Source of all values: a machine-learned model estimating the named method's output, not calculations or measurements. Some random noise has been added.

ML-r2SCAN+rVV10 puts the work of separation after relaxation for the Pt(111)/rock salt-type MgO(110) boundary decorated with 10.3 atoms/nm² of H (remark: this method failed a lab check: a work of adhesion's change between two substrates) at 1.8 J/m².
For Ta2B (relaxed from COD 1511330) on Si(110) with an extra Mn atom between lattice sites at the interface (remark: an idealized interface), the solute segregation energy (energy with the dopant at its preferred interface site less that with it in the semiconductor) expected from ML-r2SCAN is -2.5 eV.
For the interface segregation energy (lowest-energy interface site minus semiconductor bulk site) for an extra Zr atom between lattice sites at the buried interface of Pt-covered Ge(001) (remark: an idealized interface), the ML-r2SCAN value is about -3.52 eV.
The ML-HSE06 binding energy (drop in energy from two distant neutral defects to one neutral pair) for a complex of one C atom in an interstitial position and Ni substituting for Si at nearest-neighbour separation in silicon is 2.1 eV.
ML-r2SCAN | an extra Sc atom between lattice sites located at the Si(001)/Ta2C boundary (remark: an idealized interface) | dopant segregation energy | about -2.5 eV
ML-HSE06 puts the neutral-interstitial binding energy for one Hf atom in an interstitial position bound to the vacancy-dopant cluster Sn2V in germanium at 2.21 eV.
When the Cr(110)/Zr-ended orthorhombic perovskite-type SrZrO3(101) interface with 0.67 ML of O (remark: not checked against measurements) is treated with ML-r2SCAN, the relaxed separation work (lower of the values for leaving the impurity on the film or on the substrate) is 0.8 J/m².
Density functional theory with ML-HSE06 puts the trapping energy (energy released when the neutral cluster binds one more neutral interstitial) for a dopant-vacancy complex of composition N2V in Si (Fd-3m) with one Au atom in an interstitial position attached at 4.1 eV.
Within the ML-r2SCAN approximation, the impurity-modified work of separation for the Al(111)/SnO2(110) (rutile structure) junction incorporating 3/4 ML of N (remark: not checked against measurements) takes the value 2.41 J/m2.
The ML-r2SCAN functional places the interface segregation energy for the Pt_i defect at the buried interface of amorphous Y0.8Sr0.2O1.4-covered Si(001) (remark: an idealized interface; a learned potential made the glass) at -0.6 eV.
What does ML-r2SCAN give for the interface segregation energy of an extra Mn atom between lattice sites at the junction of AuAl2 and Si(001) (remark: an idealized interface)? -2.11 eV.
Question: For the Ti_i defect held at the dopant-decorated vacancy Se3V in silicon (remark: all defects neutral), what is the interstitial-to-cluster binding energy in ML-HSE06? Answer: about 1.18 eV.
Next is the Ni(111)/tetragonal zirconia-type ZrO2(001) stack with F at 0.20 monolayer coverage between the layers (remark: not checked against measurements), where ML-r2SCAN puts the work of separation (relaxed, with the impurity staying on whichever surface gives the lower energy) at 1.59 J/m².
Entry for the Lu5Si3/Ge(001) interface with a single W interstitial (remark: an idealized interface): ML-r2SCAN bulk-to-interface segregation energy = about -3.43 eV.
